- V3Cr2Ga (P-3m1), (10-11) surface: ML-r2SCAN surface energy γ 2.5 J m⁻²
- Si(110)/ZrVSi interface: ML-r²SCAN with HSE06 band edges (remark: this method failed a lab check) φBn 0.4 eV
- RbTbO₂ (R3̄m), at 300 K: ML-r2SCAN kL (no isotope scattering) 8 W/(m·K)
- Co₂AlGe (110) surface (P4/mmm): ML-r2SCAN surface energy γ 1.4 J m⁻²